Estimates from a network trained on simulations for real and hypothetical materials

formula	symmetry	theory	formation energy [eV per atom]
Se1 Zr1	P6$_3$/mmc, #194	ML-r2SCAN+rVV10	-1.48
Ga1 Ir2 La2	C2/c, #15	ML-r²SCAN	-0.87